| crystal | symmetry | theory | bulk modulus [GPa] |
|---|---|---|---|
| Y<sub>4</sub>GeAs<sub>2</sub>Se | I-4m2 | ML-r2SCAN | 77 |
| Rb3Tl3Ag16S12 | C2/m | ML-r2SCAN | 34 |
| Th<sub>2</sub>CsAs<sub>5</sub>S<sub>3</sub> | C2 | ML-r²SCAN+rVV10 | 34 |
| W<sub>7</sub>Sc<sub>2</sub>Ho<sub>7</sub>Cl<sub>7</sub>O<sub>31</sub> | C2 | ML-r2SCAN | 115 |
| Ti<sub>4</sub>Al<sub>2</sub>O<sub>9</sub> | Cc | ML-r²SCAN+U | 206 |
| PdW<sub>2</sub>N<sub>2</sub> | Pm-3m | ML-r2SCAN | 332 |
| NbHf<sub>6</sub>GdO<sub>16</sub> | P1 | ML-r2SCAN | 185 |
| Zr3V3CoNi4Ir | I4mm | ML-r2SCAN | 178 |
| ScFeCaO<sub>4</sub> | P2<sub>1</sub>/m | ML-r²SCAN+U | 126 |
| Bi<sub>5</sub>Fe<sub>2</sub> | C2/c | ML-r²SCAN+rVV10 | 46 |
| Mo<sub>4</sub>Cu<sub>3</sub>Fe | P4/mmm | ML-r2SCAN | 210 |
| GaMg<sub>3</sub>La<sub>4</sub> | Pm | ML-r2SCAN | 36 |